Estimated by a model fitted to DFT

[ML-estimated r2SCAN] β-Ga2O3, W_Ga bound to a nearest-neighbour Ga vacancy, q = -2: energy barrier for diffusion (excluding formation) = 2.89 eV
[ML-r2SCAN] tetragonal ZrO2, Cl on O moving with a neighbouring V_O with charge +3: energy barrier for diffusion (excluding formation) = 1.41 eV
[ML-estimated r2SCAN] Al2O3 (R-3c), Sb_i in the +3 charge state, corundum: rate-limiting migration barrier = 2.99 eV
[ML-predicted r2SCAN] TiO2 (I41/amd), Re interstitial with charge +1, anatase: migration barrier = 2 eV
[ML-estimated HSE06] GaAs, Fe_Ga-V_Ga pair, q = -2, zinc-blende: migration energy = 2.1 eV
[ML-predicted HSE06] YF3, interstitial La atoms carrying total charge +3, orthorhombic: migration barrier = 2.13 eV
[ML-predicted HSE06] SnO (P4/nmm), interstitial Si atoms in the +2 charge state, tetragonal: energy barrier for diffusion (excluding formation) = 1.06 eV
[ML-estimated r2SCAN] AlAs (F-43m), Pd_int, q = 0, zinc-blende: diffusion barrier = 0.39 eV
[surrogate r2SCAN] ZnS, Ba_Zn–V_Zn pair in charge state -2, zinc-blende: diffusion barrier = 1.85 eV
[ML-r2SCAN] SiC, interstitial Cd atoms with charge +2, 4H: migration barrier = 1.49 eV
[ML-predicted r2SCAN] orthorhombic NiSi, I_Ni + V_Ni complex: energy barrier for diffusion (excluding formation) = 2.49 eV
[ML-estimated r2SCAN] LiTaO3, vacancy-assisted S on O sites (with V_O) [+2], rhombohedral: energy barrier for diffusion (excluding formation) = 2.02 eV
[ML-estimated r2SCAN] Si2N2O (Cmc21), C_N + V_N complex with charge +2, orthorhombic: migration energy = 3.67 eV
[ML-predicted HSE06] WS2 (P63/mmc), Cl migration by the interstitial mechanism, bulk 2H, charge -1: kinetic barrier to long-range diffusion = 0.99 eV
[ML-HSE06] Si (Fd-3m), Ru_Si with a neighbouring V_Si [0], diamond-cubic: activation energy for migration = 1.85 eV
[ML-estimated r2SCAN] zinc-blende InP, interstitial W [+6]: migration barrier = 2.62 eV
[ML-estimated HSE06] Sc2O3, interstitial S atom in charge state -2, bixbyite: long-range migration barrier = 1.93 eV
[surrogate r2SCAN] C, As on interstitial sites [+3], diamond-cubic: migration barrier = 3.95 eV
[estimated r2SCAN] BeO, Ti interstitial carrying total charge +2, wurtzite: long-range migration barrier = 1.54 eV
[ML-predicted r2SCAN] CdTe (F-43m), Pd migration by the interstitial mechanism, zinc-blende, charge +1: migration energy = 0.28 eV
[ML-predicted HSE06] Cu2O, Ag(i) [+1], cuprite: rate-limiting migration barrier = 0.28 eV
[ML-predicted HSE06] HfO2 (Pca21), migration of interstitial Re, polar orthorhombic, charge +1: migration barrier = 2.77 eV
[ML-predicted r2SCAN] Y2O3 (Ia-3), Cd_Y bound to a nearest-neighbour Y vacancy in charge state -4, bixbyite: activation energy for migration = 2.33 eV
[surrogate r2SCAN] GaN, interstitial Si in charge state 0, wurtzite: activation energy for migration = 1.13 eV